a-Se-Te (9 at.% Te, balance Se) by ML-r²SCAN with HSE06's shift (remark: a learned potential made the glass; this method failed a lab check) -> predicted optical gap E_opt from Tauc extrapolation 1.3 eV
LaScN₂ [R3̄m, No. 166] by ML-DFT-HSE06 -> E_f -1.5 eV per atom
amorphous silicon zinc oxide (Si₀.₅₈Zn₀.₄₂O₁.₅₈) by ML-DFT-r2SCAN (remark: a learned potential made the glass) -> ε_s 6.6
Nb4SiSe4S4 [F-43m] by ML-r²SCAN and PBEsol+U -> clamped-ion dielectric permittivity ε(∞) 12
KCs₂O(OH) [I4mm, No. 107] by ML-DFT-r2SCAN -> electron effective mass 0.5 m₀
Ta2Zr [I4/mmm], (105) surface by ML-DFT-r2SCAN -> surface formation energy 2.2 J/m^2
orthorhombic NiSi(001)/tetragonal BaSrTi₂O₆(100) [perovskite (110)] interface by ML-r²SCAN+rVV10 with HSE06 band edges (remark: this method failed a lab check) -> Schottky barrier Φ_n 0.1 eV
cobalt orthogermanate (Co₂GeO₄) [Pnma, No. 62], (100) face, from the bulk band edges by ML-DFT-HSE06 -> ionization potential 6.0 eV
amorphous lanthanum silicon titanium tantalum oxide (La₀.₄Si₀.₃₂Ti₀.₁₉Ta₀.₀₉O₁.₈₄₅) by an ML model of a learned potential -> mass density 5.0 g/cm^3
Ba₃BeS₃(S₂) [Pmma, No. 51] by ML-DFT-r2SCAN -> E_f -1.9 eV per atom
a-SiLaYON (17.9 at.% Si, 16 at.% La, 5.1 at.% Y, 48.2 at.% O and 12.8 at.% N) by ML-DFT-HSE06 (remark: a learned potential made the glass) -> predicted E_g including tail states 4.4 eV
Ce₂Si₁₆RuW₇O₅₁ [P6₃/mmc, No. 194] by ML-r²SCAN+U -> K_0 139 GPa
amorphous Ti51La34Si15 oxide by an ML model of a learned potential -> mass density 4.9 g/cm^3
Bi2ZrO5 [P-4] by ML-PBEsol+U -> static dielectric constant κ 47
rhodium metal (Rh) [P6₃/mmc, No. 194], isolated Al solute atom by ML-DFT-r2SCAN -> heat of solution with respect to the pure elemental solute -2.0 eV
K₂Mn(CO₃)₂ [R3̄m, No. 166] by ML-r²SCAN+U -> electron effective mass 1.1 m₀
Nb2FeCo3 [P63/mmc], (21-30) surface by ML-DFT-r2SCAN -> E_vac − E_F 4.2 eV
a-As-S-Te-Ga (24 at.% S, 20 at.% Te and 10 at.% Ga, balance As) by ML-DFT-HSE06 (remark: a learned potential made the glass) -> predicted bandgap without tail states 1.7 eV
Ho₃Pt₂ [P4/mbm, No. 127], (101) face by ML-DFT-r2SCAN -> surface formation energy 1.2 J/m^2
Mo(110) contact to Sb₂Te₃ monolayer by ML-r²SCAN+rVV10 with HSE06 band edges (remark: this method failed a lab check) -> Schottky barrier Φ_n -0.3 eV
amorphous Hf59Ti31Sr10 oxide by ML-r²SCAN+rVV10 (remark: a learned potential made the glass) -> ΔE_form -3.6 eV per atom
C₂H₈N₂O₃ [Pna2₁, No. 33] by ML-DFT-r2SCAN -> E_f -0.5 eV per atom
amorphous indium silicon gallium oxide (In₀.₅₅Si₀.₂₉Ga₀.₁₆O₁.₆₄₅) by ML-r²SCAN+rVV10 (remark: a learned potential made the glass) -> mass density 5.3 g/cm^3
LaAl₂BS₆ [P1̄, No. 2], at a temperature of 300 K by ML-DFT-r2SCAN -> lattice thermal conductivity without isotope scattering 1.8 W m-1 K-1